At the ML-r²SCAN+rVV10 level, amorphous Si42Ge31La27 oxide (remark: a learned potential made the glass) shows a formation energy per atom of -2.81 eV per atom.
According to ML-r²SCAN and HSE06, PdAgF5 (P-1) has a static εr of 7.4.
According to ML-r2SCAN meta-GGA, hexagonal Cs8Se3S (P63/mmc, hexagonal) has a hole mass of 5.0 m0.
According to ML-r²SCAN with HSE06 band edges, a CaGe/InGaAs2(001) stack (remark: this method failed a lab check) has an electron Schottky barrier of -0.43 eV.
According to ML-r2SCAN meta-GGA, Be2B (Fm-3m) has a formation enthalpy of 0.11 eV per atom.
At the ML-r²SCAN+U level, triclinic MgVSiIrF13 (P1, triclinic) (absolute temperature 300 K) shows a lattice contribution to thermal conductivity in the isotopically pure limit of 3.19 W/(m K).
According to ML-r2SCAN meta-GGA, a-Ta0.21Si0.43P0.09Se0.27 (remark: a learned potential made the glass) has a static dielectric constant of 14.1.
According to ML-HSE06 hybrid DFT, rhombohedral GaZn3Cd12NTe15 (R3m, rhombohedral) has an estimated band-gap energy of 0.94 eV.
At the ML-r²SCAN+rVV10 level, CuSn2Bi3 (Imm2) shows an estimated band-gap energy of 0.00 eV.
At the ML-r2SCAN meta-GGA level, amorphous Si79Ba16Zr5 oxynitride with 63% N (remark: a learned potential made the glass) shows a static dielectric constant of 9.7.
According to ML-r²SCAN+rVV10, Nb2C(01−12) covered by Bi(0001) (remark: this method failed a lab check) has a separation work of 2.05 J m-2.
At the ML-r2SCAN meta-GGA level, tetragonal Ga2Co2Y (P4/nmm, tetragonal) shows a K0 of 110 GPa.